Estimated by a model fitted to DFT

Within surrogate r2SCAN+rVV10, orthorhombic YGe(001) on top of rhombohedral Sb₂Te₃(0001) (remark: this method failed a lab check: work of separation) is found to have a work of separation of 0.87 J/m².

cubic TiC(100) on top of cubic ScPt(111) was studied in surrogate r2SCAN+rVV10, where its work of separation equals 2.34 J/m².